Surrogate-model predictions

{"formula": "GaN (gallium mononitride)", "case": "defect pair of substitutional fluorine on the nitrogen site and substitutional tin on the gallium site", "xc": "ML-estimated HSE06", "pairing energy (positive = bound) for Fermi level at the conduction band minimum [eV]": 1.11}